# Neural-network predictions for known or invented materials

## P63mc InN(10-10) on C2/m Lu2Si2O7(110)
ML-r2SCAN+rVV10 results
remark: this method failed a lab check
work of separation: 1.21 J/m²

## K₃VO(GeO₃)(O₂)₂ (Cm, #8)
ML-HSE results
electronic permittivity: 2.55

## Mn7Si4H3O20 (P-1)
ML-r2SCAN+U results
remark: without LO-TO splitting
highest zone-center phonon: 3406 cm-1

## Ba3Ca4Cd4Sb4Te5 (R-3m)
ML-G0W0 with spin-orbit coupling results
predicted band gap: 1.21 eV